Machine-learning estimates, not calculations

diamond-cubic Ge (space group Fd-3m), Cl_Ge-Si_Ge complex by ML-predicted HSE06 → binding energy associated with Cl_Ge(+1) + Si_Ge(0) → Cl_Ge–Si_Ge(+1) 0.26 eV
zinc-blende GaAs (space group F-43m), Hf_Ga-Li_i complex by surrogate HSE06 → binding energy (positive if they attract) (Fermi level at mid-gap) -0.26 eV